Estimated by a model fitted to DFT

{"formula": "HfO2", "sg": "Pca21", "case": "Sc on Hf's site next to Si on O's site", "xc": "ML-estimated HSE", "remark": "shallow levels aren't counted", "transition level ε(3-/2-) measured down from the CBM [eV]": 2.39}